Estimates, from a fitted model

For each compound: ML-estimated bulk modulus [GPa]; ML-estimated atomic volume [Å³ per atom]
AlAu2Tm [Fm-3m] | 120 18.59
PdTi3 | 137 16.19
KAgGe3S7 | 23.5 24.0
YbRu4P12 | 173 15.10
C4CoSiTi6 | 188 11.63
KSi0.1Ge0.9NO | 77 15.10
Mg0.79Cu0.21O | 151 9.39
Co(BrO3)2 [P21] | 23.0 14.79